Neural-network predictions for materials that may not exist

Calculations on lithium perchlorate (Pnma, no. 62) with ML-r²SCAN+SOC yield a k-linear conduction-band spin-splitting coefficient of 0.0000 eV Å.
Calculations on TaHfIrO6 (P42nm, no. 102) with ML-hybrid DFT (HSE06) yield an index of refraction (n) of 2.31.
With ML-DFT (r2SCAN), we obtain for MnZn6O8 (Fm-3m, no. 225) (at 300 K) a lattice thermal diffusivity of 1.70 mm²/s.
With ML-DFT (r2SCAN), we obtain for Ce2Li2Ge3 (Cmcm, no. 63) a C_abs/V of a small sphere in water (700–1350 nm) of 4.77 μm²/μm³.